Surrogate-model predictions

Compound & Method & Remark & Result \\
\hline
orthorhombic AgCuS(110)/cubic GaAs(110) & surrogate r²SCAN+rVV10 & - & work of separation per unit area 0.61 J/m² \\
cubic CoAl(110)/tetragonal Co$_{2}$B(101) & surrogate r²SCAN+rVV10 & - & work of separation per unit area 4.42 J/m² \\
interface between Sr(111) and LaPO$_{4}$(010) & surrogate r²SCAN+rVV10 & this method failed a lab check: a work of adhesion's change between two substrates & interface separation energy 0.59 J/m² \\
rock-salt PaAs(100)/rutile IrO$_{2}$(100) & surrogate r²SCAN+rVV10 & - & work of separation per unit area 4.44 J/m² \\
hexagonal MgB$_{2}$(10$\bar{1}$0)/Td-WTe$_{2}$(001) & surrogate r²SCAN+rVV10 & - & work of separation per unit area 1.22 J/m² \\
hexagonal GaN(11$\bar{2}$0)/1:2 ordered perovskite Ba$_{3}$MgNb$_{2}$O$_{9}$(0001) & surrogate r²SCAN+rVV10 & - & work of separation per unit area 1.29 J/m² \\
hexagonal Sr(10$\bar{1}$0)/bcc Na(100) & surrogate r²SCAN+rVV10 & - & work of separation per unit area 0.53 J/m² \\
L21 Co$_{2}$MnAl(110)/cubic CdS(110) & surrogate r²SCAN+rVV10 & this method failed a lab check: work of separation & work of separation per unit area 1.64 J/m² \\
interface between Au(111) and CaZrO$_{3}$(001) & surrogate r²SCAN+rVV10 & this method failed a lab check: a work of adhesion's change between two substrates & interface separation energy 0.86 J/m² \\
columbite CaNb$_{2}$O$_{6}$(100)/orthorhombic Au$_{2}$O$_{3}$(010) & surrogate r²SCAN+rVV10 & - & work of separation per unit area 1.33 J/m² \\
tetragonal NiSi$_{3}$P$_{4}$(100)/orthorhombic SrGd$_{2}$O$_{4}$(001) & surrogate r²SCAN+rVV10 & - & work of separation per unit area 0.73 J/m² \\
B2 YAg(110)/α-Pa(110) & surrogate r²SCAN+rVV10 & - & work of separation per unit area 2.59 J/m² \\
hexagonal NiSb(10$\bar{1}$0)/C15 HfMo$_{2}$(110) & surrogate r²SCAN+rVV10 & - & work of separation per unit area 3.73 J/m² \\
Pm-3m ScPt(110) on Pm-3m ScRh3(110) & surrogate r²SCAN+rVV10 & - & work of separation per unit area 3.76 J/m² \\
Pm-3m Ca3SnO(110) on I222 Ag2BaSnS4(001) & surrogate r²SCAN+rVV10 & - & work of separation per unit area 1.1 J/m² \\
Im-3m W(100) on P42/nmc ZrO2(001) & surrogate r²SCAN+rVV10 & this method failed a lab check: work of separation & work of separation per unit area 2.77 J/m² \\
hexagonal Y$_{5}$Ge$_{3}$(0001)/hexagonal Nb$_{4}$AlC$_{3}$(0001) & surrogate r²SCAN+rVV10 & - & work of separation per unit area 3.31 J/m² \\
rock-salt NdS(100)/tetragonal ZnGa$_{2}$Se$_{4}$(001) & surrogate r²SCAN+rVV10 & this method failed a lab check: work of separation & work of separation per unit area 1.47 J/m² \\
hexagonal SrPd$_{5}$(10$\bar{1}$0)/tetragonal Mo$_{5}$Ge$_{3}$(101) & surrogate r²SCAN+rVV10 & - & work of separation per unit area 3.7 J/m² \\
P42/mnm MgF2(100) on F-43m ZnS(110) & surrogate r²SCAN+rVV10 & - & work of separation per unit area 0.31 J/m² \\
hexagonal CrSb(10$\bar{1}$0)/hexagonal Ho(10$\bar{1}$0) & surrogate r²SCAN+rVV10 & - & work of separation per unit area 2.46 J/m² \\
orthorhombic Ni$_{3}$B(010)/hexagonal Zr(10$\bar{1}$1) & surrogate r²SCAN+rVV10 & - & work of separation per unit area 5.1 J/m² \\
rhombohedral AgScO$_{2}$(01$\bar{1}$2)/tetragonal SnO$_{2}$(100) & surrogate r²SCAN+rVV10 & - & work of separation per unit area 1.26 J/m² \\
interface between Ga(010) and NiGe(111) & surrogate r²SCAN+rVV10 & this method has passed no lab check, and failed one on pairs that react & interface separation energy 1.91 J/m² \\